Output of a DFT surrogate for known or invented materials (not first-principles results):

When N on Se's site in Cu2CdSnSe2S2 [Fmm2] is calculated with ML-DD-RSH-CAM (remark: further charges may be stable), the (1−/0) thermodynamic transition level above the valence band edge is 0.8 eV.

When a F dopant on an O site (FO) in ZnH(OH) [P3m1] is calculated with ML-DD-RSH-CAM (remark: further charges may be stable), the (1−/0) thermodynamic transition level above the valence band edge is 5.3 eV.